Surrogate-model predictions for possibly hypothetical materials (not simulated directly):

When NbRhAs2 [Pnma] is calculated with ML-r2SCAN meta-GGA, the bare plasma frequency ωpl is 2.87 eV.
We ran ML-r2SCAN meta-GGA on AgAu2Sr5 [I4/mmm] and found that its bare plasma frequency ωpl is 3.38 eV.
We ran ML-r2SCAN meta-GGA on HfFe6Ge4 [P-6m2] and found that its bare plasma frequency ωpl is 1.93 eV.
When SrMg2Ag3 [Cmcm] is calculated with ML-r2SCAN meta-GGA, the bare plasma frequency ωpl is 4.51 eV.
When Ba4Au2N [P21/m] is calculated with ML-r2SCAN meta-GGA, the bare plasma frequency ωpl is 1.63 eV.
When Mo5Pd5Si6 [Amm2] is calculated with ML-r2SCAN meta-GGA, the bare plasma frequency ωpl is 2.05 eV.
When Ag8InAl2 [P-1] is calculated with ML-r2SCAN meta-GGA, the bare plasma frequency ωpl is 6.67 eV.
When Zr6ZnBi2 [P-62m] is calculated with ML-r2SCAN meta-GGA, the bare plasma frequency ωpl is 2.39 eV.
We ran ML-r2SCAN meta-GGA on Ti3AlB4 [Pmmm] and found that its bare plasma frequency ωpl is 3.26 eV.
We ran ML-r2SCAN meta-GGA on MgZn6Si6 [P6/mmm] and found that its bare plasma frequency ωpl is 4.88 eV.
When Y12Ga6Sn [Im-3] is calculated with ML-r2SCAN meta-GGA, the bare plasma frequency ωpl is 1.32 eV.
We ran ML-r2SCAN+rVV10, from the Fermi surface on Ba4GaBi21Se14Br10 [P-3m1] and found that its direction-averaged plasma frequency is 0.81 eV.
We ran ML-r2SCAN meta-GGA on PdVTe2 [Pmna] and found that its bare plasma frequency ωpl is 1.34 eV.
We ran ML-r2SCAN+rVV10 on La10CSe8S4 [P-6m2] and found that its bare plasma frequency ωpl is 1.69 eV.
When Ga2Pd3Bi2 [R3m] is calculated with ML-r2SCAN meta-GGA, the bare plasma frequency ωpl is 4.92 eV.
When MgAgPt3 [P2_1/m] is calculated with ML-r2SCAN meta-GGA, the bare plasma frequency ωpl is 4.02 eV.
When V12PdSc3 [Pmmm] is calculated with ML-r2SCAN meta-GGA, the bare plasma frequency ωpl is 2.02 eV.
When MnAl5 [R-3c] is calculated with ML-r2SCAN meta-GGA, the bare plasma frequency ωpl is 3.19 eV.
When SrPt3As [Cmcm] is calculated with ML-r2SCAN meta-GGA, the bare plasma frequency ωpl is 3.36 eV.
When Mo3Ag5 [Amm2] is calculated with ML-r2SCAN meta-GGA, the bare plasma frequency ωpl is 4.19 eV.
We ran ML-r2SCAN+rVV10 on Ac3MgO [Pmmm] and found that its bare plasma frequency ωpl is 3.57 eV.
When CaAgZnAs2 [P31m] is calculated with ML-r2SCAN meta-GGA, the bare plasma frequency ωpl is 3.44 eV.
We ran ML-r2SCAN meta-GGA on Pt3P [I4/mcm] and found that its bare plasma frequency ωpl is 3.19 eV.
When VCo2Ir [P4/mmm] is calculated with ML-r2SCAN meta-GGA, the bare plasma frequency ωpl is 4.43 eV.
We ran ML-r2SCAN meta-GGA on Ti2V4Fe3Co20Ru3 [P-6m2] and found that its bare plasma frequency ωpl is 2.48 eV.
When Cr6FeSi [Pm-3] is calculated with ML-r2SCAN meta-GGA, the bare plasma frequency ωpl is 2.18 eV.
When Mg2Cd3Hg30 [R3m] is calculated with ML-r2SCAN meta-GGA, the bare plasma frequency ωpl is 4.33 eV.
We ran ML-r2SCAN meta-GGA on La11In3AgSn19 [Cmmm] and found that its bare plasma frequency ωpl is 2.69 eV.
We ran ML-r2SCAN, from the Fermi surface on NbMn4P2 [P-43m] and found that its direction-averaged plasma frequency is 2.00 eV.
We ran ML-r2SCAN meta-GGA on BaAg5Ge7 [Imm2] and found that its bare plasma frequency ωpl is 3.69 eV.
When BaPd5Ge2 [Immm] is calculated with ML-r2SCAN meta-GGA, the bare plasma frequency ωpl is 3.71 eV.
We ran ML-r2SCAN meta-GGA on Cr3N [C2/m] and found that its bare plasma frequency ωpl is 1.99 eV.